Estimates for ideal, clean interfaces

hexagonal Ru(10-10) on full-Heusler Co₂FeAl(111) / ML-predicted r2SCAN+rVV10 / work of separation per unit area: 4.82 J/m2
CsCl-type TiRe(110) on face-centered cubic Al(100) / ML-predicted r2SCAN+rVV10 / work of separation per unit area: 4.33 J/m2
hexagonal V₂AlC(0001) on rhombohedral MoS₂(0001) / ML-predicted r2SCAN+rVV10 (remark: this method failed a lab check: work of separation) / work of separation per unit area: 2.14 J/m2
monoclinic Cu₆Sn₅(110) on hexagonal MoP(0001) / ML-predicted r2SCAN+rVV10 / work of separation per unit area: 3.48 J/m2